Machine-learning estimates, not calculations

crystal	functional	interfacial work of separation [J m-2]
W5Si3(110) [I4/mcm]/Ho(0001) [P63/mmc]	ML-predicted r2SCAN+rVV10	3.75